Surrogate-model predictions for real and hypothetical materials (not first-principles results):

ML-r2SCAN+rVV10 shifted to the HSE06 gap predicts that Rb2MgHgCl6 in R-3 has a 589 nm birefringence of 0.0082.
ML-r2SCAN with HSE06 band edges predicts that aluminum replacing silicon in HgCu2SiSe2S2 in Fmm2 (at the defect's most favorable μ limit) (remark: further charges may be stable) has a defect formation energy of the -1 charge state for EF at the valence band edge of 1.23 eV.